formula	space group	case	theory	formation energy [eV]
ScFe5Bi3W intermetallic	C2/c	neutral W-site vacancy (V(W)), W-rich	ML-r²SCAN	0.83
TiMoN2	Imm2	neutral N vacancy, N-rich	ML-r²SCAN	3.09
silver mercury sulfide Ag2HgS2	P43212	neutral S-site vacancy (V(S)), S-rich	ML-r²SCAN	1.17
ScCuZr2 intermetallic	Cmcm	neutral Cu-site vacancy (V(Cu)), Cu-rich	ML-r²SCAN	1.40
Mg3Cr2Ir18 intermetallic	Cm	neutral Cr-site vacancy (V(Cr)), Cr-rich	ML-r²SCAN	2.49
chromium carbide Cr2C	P-31m	neutral Cr-site vacancy (V(Cr)), Cr-rich	ML-r²SCAN	2.15
Tm2Nb2GeSn	P4mm	neutral Tm-site vacancy (V(Tm)), Tm-rich	ML-r²SCAN	3.39
sodium hafnium nitride NaHf3N4	Cmmm	neutral N-site vacancy (V(N)), N-rich	ML-r²SCAN	4.11
NaNb9C6S6	P31m	neutral S vacancy, S-rich	ML-r²SCAN	2.66
Pr3Pt8Ga3 intermetallic	Immm	neutral Pt-site vacancy (V(Pt)), Pt-rich	ML-r²SCAN	1.32
Mg4CuHgTe3Se3	Cc	neutral Hg-site vacancy (V(Hg)), Hg-rich	ML-r2SCAN+rVV10	1.84
HfB2Si2	I4/mmm	neutral B vacancy, B-rich	ML-r²SCAN	0.17
barium yttrium sulfide Ba2Y2S5	Pmc21	neutral S-site vacancy (V(S)), S-rich	ML-r2SCAN+rVV10	4.42
thallium silver neptunium sulfide TlAgNpS3	Cmcm	neutral S-site vacancy (V(S)), S-rich	ML-r2SCAN+rVV10	2.47
cadmium tin fluoride CdSnF6	P42/n	neutral Cd-site vacancy (V(Cd)), Cd-rich	ML-r²SCAN	10.93
gallium hafnium tantalum nitride Ga2HfTaN5	Pmn21	neutral N-site vacancy (V(N)), N-rich	ML-r2SCANh	2.56
silver scandium oxide AgScO3	P1	neutral Ag-site vacancy (V(Ag)), Ag-rich	ML-r2SCAN+U	2.56
La3Ga4Sn2Rh3 intermetallic	P4/n	neutral La-site vacancy (V(La)), La-rich	ML-r²SCAN	3.81
RaTaTe2O7	Ama2	neutral Te-site vacancy (V(Te)), Te-rich	ML-r²SCAN	0.84
strontium magnesium bismuth iodide Sr15MgBi8I8	Pc	neutral I-site vacancy (V(I)), I-rich	ML-r2SCAN+rVV10	3.77
samarium nitride SmN	P63mc	neutral N-site vacancy (V(N)), N-rich	ML-r²SCAN	3.56
cesium magnesium chromium fluoride CsMgCrF6	Imma	neutral Cr-site vacancy (V(Cr)), Cr-rich	ML-r2SCAN+U	10.90
RuReSiO8	C2221	neutral O-site vacancy (V(O)), O-rich	ML-r²SCAN	1.81
HgZnSiSe4	I-4	neutral Hg-site vacancy (V(Hg)), Hg-rich	ML-r²SCAN	2.39